Approximate values from a learned model for real and hypothetical materials (not first-principles results)

- Zr5RhAl4 (P4/mmm): ML-DFT (r2SCAN) optical absorption per unit volume of a small spherical particle in water between 700 and 1350 nm 4.8 μm²/μm³
- Ba3Hf7Zr14Nb7ZnO8 (P4/mmm): ML-DFT (r2SCAN) predicted band-gap energy (incl. SOC) 0.0 eV
- Cd6ZnO8 (Fm-3m), neutral vacancy on the cadmium sublattice (VCd), Cd-rich: ML-DFT (r2SCAN) change in total magnetic moment 0.0 Bohr magnetons
- YZn4Si2 (Cmmm): ML-DFT (r2SCAN) optical absorption per unit volume of a small spherical particle in water between 400 and 700 nm 10 μm²/μm³
- Cu5Au6Sb (P2/m): ML-DFT (r2SCAN) imaginary part of the dielectric constant due to interband transitions at 2 eV 13
- La4Mg3ScCr2Ge2 (P4mm): ML-DFT (r2SCAN) mean ε2 over 800–2500 nm (interband only, no Drude term) 32
- Mg5Ag6Au (Immm): ML-DFT (r2SCAN) average volume per atom 18 Å³/atom
- junction between In0.625Al0.375As0.625Sb0.375 and Al0.5625Ga0.4375As grown on GaAs(110): ML-HSE06 with spin–orbit coupling predicted band gap E_g of Al0.5625Ga0.4375As 1.9 eV